Calculated results with some random noise added

formula	symmetry	system	functional	result
α-Al2O3	R-3c	nearest-neighbor pair of an O_i interstitial and Ga substituting for Al	approximate HSE06	binding energy of the 0 complex -0.19 eV
wurtzite AlN	-	Li_Al-V_N complex	approximate HSE06	binding energy (positive if they attract) (Li_Al(-2) + v_N(+1) → Li_Al–v_N(-1)) 2.17 eV
4H-SiC	P63mc	substitutional P on the Si site with As occupying one Si site as its nearest neighbour	approximate HSE06	pair binding energy at total charge +2 -0.58 eV
polar orthorhombic HfO2	-	Y in place of one Hf atom paired with a H interstitial	approximate HSE06	ε(0/-2) referenced to the valence band edge 3.96 eV